## tetragonal FeCr2AuGa (P4/mmm, no. 123)
ML-HSE06 results
predicted band gap: 0.0 eV

## tetragonal YMgAg (P4212, no. 90), neutral Va_Y center, under yttrium-rich conditions
ML-r²SCAN results
E_f: 2.4 eV

## tetragonal SiCN2 (I4122, no. 98)
ML-HSE06 results
predicted band gap: 3.9 eV

## tetragonal MnPd(001)/marcasite-type NiSb2(101) interface
ML-r2SCAN+rVV10 results
remark: this method failed a lab check
interface separation energy: 2.3 J/m²